Estimates, from a fitted model

compound | ML-estimated bulk modulus [GPa]
Sr2Ga6O11 = 107
Ca0.99Sr0.02Sn1.01Fe0.01Si0.98O5 = 120
SCo5 = 172
Lu1.2Sc0.8S3 = 72
monoclinic CaZn2Ga2N4 (Cm) = 141
Cu1.16Bi0.84O = 72
Ba2FeIrO6 = 151
Ag3Zr2Br = 93